Neural-network predictions for known or invented materials (not first-principles results)

We ran ML-HSE06 hybrid DFT on GaAg<sub>4</sub>W<sub>4</sub>Se<sub>2</sub>S<sub>9</sub> in Cm, no. 8 and found that its estimated band-gap energy is 1.0 eV.
When KBa3POTe in I4mm is calculated with ML-HSE06 hybrid DFT, the ε<sub>∞</sub> is 5.3.
We ran ML-r2SCAN meta-GGA on the (010) CuZnSiTe<sub>2</sub>S surface in C222, no. 21 and found that its E<sub>vac</sub> − E<sub>VBM</sub> is 5.1 eV.
When neutral V<sub>O</sub> in BaCr<sub>4</sub>O<sub>9</sub> in P4/n, no. 85 (O-rich regime) is calculated with ML-r²SCAN+U, the formation enthalpy is 2.8 eV.